Surrogate-model predictions

surrogate HSE predicts that a pair made of Re on the Hf site and antisite Hf on the O sublattice in monoclinic hafnium oxide has a binding energy (positive if they attract) (Fermi level at the host's own trapped hole's level) of -3.47 eV.